Crystal & Symmetry & Case & Functional & Remark & Result \\
\hline
W (110)/WO3 (001) (monoclinic tungsten trioxide structure) interface & - & - & ML-r2SCAN+rVV10 with HSE06 band edges & - & Φ_Bn 0.0 eV \\
AgAlS2 (silver aluminum sulfide) & I-42d & (110)-oriented surface, from the bulk band edges & ML-r2SCAN meta-GGA & - & valence band maximum below the vacuum level 6.3 eV \\
amorphous Hf57Al31Zr12 oxide & - & - & ML-r2SCAN with HSE06's shift & a learned potential made the glass; this method failed a lab check & predicted band gap energy by the Tauc method 5.5 eV \\
C8H2O3Cl2 & C2/c & (100)-oriented surface & ML-r2SCAN+rVV10 & - & valence band maximum below the vacuum level 6.0 eV \\
Ti (10-11)/MoSSe monolayer (S side down) junction & - & - & ML-r2SCAN+rVV10 with HSE06 band edges & this method failed a lab check & Φ_Bn 1.0 eV \\
titanium barium carbide (TiBa7C8) & Fm-3m & - & ML-r2SCAN meta-GGA & - & predicted band gap E_g 0.0 eV \\
CoSi2/β-Ga2O3 (-201) & - & - & ML-r2SCAN meta-GGA & - & interfacial energy γ -0.1 J m⁻² \\
AsON9 & P4_2 & - & ML-r2SCAN meta-GGA & - & optical dielectric constant calculated with r2SCAN 2.7 \\